Crystal & Space group & System & Theory & Result \\
\hline
intermetallic Pd5BiIn6 & #71 & - & ML-r2SCAN meta-GGA & estimated energy band gap 0.0 eV \\
Th5SiS4 & #71 & - & ML-r2SCAN meta-GGA & heat of formation -1.8 eV atom⁻¹ \\
La2Fe2Sn2C & C2/m & - & ML-r2SCAN meta-GGA & intraband plasma frequency 1.3 eV \\
Ti3In20CuO32 & Pc & (102) surface, from the bulk band edges & ML-r2SCAN meta-GGA & ionization potential (IP) 4.3 eV \\